| crystal | symmetry | case | functional | remark | result |
|---|---|---|---|---|---|
| monolayer BiOCl on RuO2(110) | - | - | ML-r2SCAN+rVV10 | - | unrelaxed work of separation 0.43 J/m² |
| CrSn3PtS3O18 | P42nm | - | ML-DFT (r2SCAN) | - | estimated band gap 0.92 eV |
| amorphous Si37.7Mg1.2O30.6N30.6 | - | - | ML-r2SCAN+rVV10 | a learned potential made the glass | Young's modulus 163 GPa |
| crystalline Ti3VN4/a-HfO2 interface, with 7 O/nm² at the interface | - | - | ML-DFT (r2SCAN) | a learned potential made the glass | unrelaxed work of separation 4.38 J/m² |
| rhombohedral NaYS2(0001)/cubic GaSb(110), lattice match 3 | - | - | ML-r2SCAN+rVV10 | this method failed a lab check | work of separation 0.24 J/m² |
| FeInReF6 | C2, no. 5 | - | ML-hybrid DFT (HSE06) | - | electronic permittivity 2.69 |
| Nd2ZnO4(103) slab | I4/mmm, no. 139 | - | ML-DFT (r2SCAN) | 4f levels left out | ionization energy 5.38 eV |
| Cs3Hg3Te2I3Cl2 | C2/c | - | ML-DFT (r2SCAN) | - | shear modulus 5.2 GPa |
| 1L ZrNCl/MoSi2(110) interface | - | - | ML-r2SCAN+rVV10 | - | unrelaxed work of separation 0.40 J/m² |
| 1L ZrS3/W(111) interface | - | - | ML-r2SCAN+rVV10 with HSE06 band edges | this method failed a lab check | electron barrier 0.01 eV |
| In0.3125Ga0.6875As0.125Sb0.875/In0.875Al0.125As0.8125P0.1875 heterostructure, strained to GaAs (001) | - | - | ML-HSE06 + spin-orbit coupling | this method failed a lab check | electron barrier from the first layer into the second -0.28 eV |
| ordered Mg0.15Zn0.55Hg0.3Te0.35S0.65(001) slab | P21, no. 4 | from the bulk band edges | ML-r2SCAN+rVV10 | - | ionization energy 5.64 eV |